Rough figures, taken from calculations and perturbed at random.

Approximate r²SCAN puts the E_m (3D, upper bound) for Zr migration by the interstitial mechanism in AlN (P63mc, wurtzite, charge +4) (remark: In r2SCAN a form with the displaced host atom further from the guest, or the host further rearranged, lies up to 0.6 eV below the lowest compact form) at about 2.2 eV.
For the E_m (3D, upper bound) of vanadium migration by the interstitial mechanism in SnO2 (P42/mnm, rutile, charge +4, unpaired electrons: 1), approximate r²SCAN yields 1.0 eV.
In this work, the E_m (3D, upper bound) for diffusion of interstitial C in bulk 2H-tungsten(IV) selenide (P63/mmc, net charge 0) at the approximate r²SCAN level is 3.81 eV.
Approximate r²SCAN two-dimensional migration barrier ΔE_m in the (1 0 0) plane (upper limit) for diffusion of interstitial Si in θ-aluminium oxide (C2/m, net charge +4) (remark: In r2SCAN a form with the displaced host atom further from the guest, or the host further rearranged, lies up to 0.2 eV below the lowest compact form): about 2.3 eV.
Turning to diffusion of interstitial H in orthorhombic disilicon dinitride oxide (Cmc21, singly negative), the approximate r²SCAN two-dimensional migration barrier ΔE_m in the (1 0 0) plane (upper limit) amounts to about 1.10 eV.
Within the approximate r²SCAN approximation, the two-dimensional migration barrier ΔE_m in the (0 1 0) plane (upper limit) for Hf-vacancy-assisted migration of Hf-site Sr in polar orthorhombic hafnium dioxide (Pca21, net charge -6) takes the value 2.74 eV.
The approximate r²SCAN value of the E_m (3D, upper bound) for diffusion of interstitial He in rutile germanium oxide (P42/mnm, net charge 0) is 1.9 eV.
Based on approximate r²SCAN, the E_m (3D, upper bound) for diffusion of interstitial Ga in α-quartz silicon dioxide (P3221, singly positive) is estimated at about 1.11 eV.
For the E_m (3D, upper bound) of diffusion of interstitial N in β-gallia (C2/m, singly positive, unpaired electrons: 2) (remark: If the spin changes on the way, to 0 unpaired electrons, the barrier in r2SCAN could be as low as 1.16 eV, or lower if opposite spins part; If the spin changes on the way, to 0 unpaired electrons, the barrier in HSE06 could be as low as 1.17 eV, or lower if opposite spins part; In r2SCAN, in the smaller cell, this record's own spin lies at only 1.11 eV at the highest saddle of the path with 0 unpaired electrons), approximate r²SCAN yields about 2.90 eV.
